Machine-learning estimates, not calculations

When a film of Nb4N5(001) (I4/m) on Cu15Si4(100) (I-43d) is calculated with ML-estimated r2SCAN+rVV10, the work per unit area to separate the interface into two free surfaces is 2 J m⁻².
When a film of Ti(0001) (P63/mmc) on MgAg(110) (Pm-3m) is calculated with ML-estimated r2SCAN+rVV10, the work per unit area to separate the interface into two free surfaces is 2.8 J m⁻².
When P63/mmc Sr(10-10) on Fm-3m RbBr(100) is calculated with ML-estimated r2SCAN+rVV10 (remark: this method failed a lab check: work of separation), the work per unit area to separate the interface into two free surfaces is 0.2 J m⁻².
We ran ML-estimated r2SCAN+rVV10 on P63/mmc Ho(10-10) on Pm-3n V3Sn(100) and found that its work per unit area to separate the interface into two free surfaces is 3.1 J m⁻².
When AgMg(110) on LaPO4(010) (monazite structure) is calculated with ML-estimated r2SCAN+rVV10 (remark: this method failed a lab check: a work of adhesion's change between two substrates), the reversible work per unit area to separate the interface into two free surfaces is 0.6 J m⁻².
When a film of ZnRh2O4(110) (Fd-3m) on MgO(100) (Fm-3m) is calculated with ML-estimated r2SCAN+rVV10, the work per unit area to separate the interface into two free surfaces is 1.3 J m⁻².
When Pnma PbBi2S4(001) on I-42d CdSnP2(110) is calculated with ML-estimated r2SCAN+rVV10, the work per unit area to separate the interface into two free surfaces is 0.9 J m⁻².
When Fm-3m Al(110) on P63/mmc Sr(10-10) is calculated with ML-estimated r2SCAN+rVV10, the work per unit area to separate the interface into two free surfaces is 1.6 J m⁻².
We ran ML-estimated r2SCAN+rVV10 on R-3 CrI3(0001) on P63/mmc GaS(0001) and found that its work per unit area to separate the interface into two free surfaces is 0.2 J m⁻².
We ran ML-estimated r2SCAN+rVV10 on a film of Fe(111) (Im-3m) on YSi2(11-20) (P6/mmm) and found that its work per unit area to separate the interface into two free surfaces is 3.7 J m⁻².
When Bi(0001) on top of rock salt-type NbC(110) is calculated with ML-estimated r2SCAN+rVV10 (remark: this method has passed no lab check, and failed one on pairs that react), the reversible work per unit area to separate the interface into two free surfaces is 1.2 J m⁻².
When a film of Sc2C(01-11) (P-3m1) on TcP3(100) (Pnma) is calculated with ML-estimated r2SCAN+rVV10 (remark: this method failed a lab check: work of separation), the work per unit area to separate the interface into two free surfaces is 2.4 J m⁻².
We ran ML-estimated r2SCAN+rVV10 on a film of TiN(100) (Fm-3m) on Ru2Si(001) (Pnma) and found that its work per unit area to separate the interface into two free surfaces is 2.5 J m⁻².
We ran ML-estimated r2SCAN+rVV10 on P-3m1 Ni2In3(01-11) on Ibam Ba2ZnAs2(010) (remark: this method failed a lab check: work of separation) and found that its work per unit area to separate the interface into two free surfaces is 0.9 J m⁻².
When a film of MgPd(100) (Pm-3m) on Ti3AlC(100) (Pm-3m) is calculated with ML-estimated r2SCAN+rVV10, the work per unit area to separate the interface into two free surfaces is 3.5 J m⁻².
We ran ML-estimated r2SCAN+rVV10 on a film of CuInSe2(110) (I-42d) on BaPbO3(001) (Imma) and found that its work per unit area to separate the interface into two free surfaces is 1.3 J m⁻².